According to ML-r2SCAN meta-GGA, a dilute Se solute in Pd [Fm-3m] has an enthalpy of solution from the pure element of -0.06 eV. At the ML-HSE06 hybrid DFT level, the (103) facet of monoclinic Ag1 Cd4 P15 Si2 [Pm] (from the bulk band edges) shows an ionization potential (IP) of 5.35 eV. According to ML-r2SCAN+rVV10, orthorhombic C8H5NOS2 [Pna21] has an electron effective mass m* of 5.3 m₀. At the ML model of a dielectric-dependent hybrid + SOC level, NaSbO3/CaSnO3 on LaAlO3(001) (remark: this method failed a lab check) shows a band offset CBM(CaSnO3) − CBM(NaSbO3) of 1.68 eV.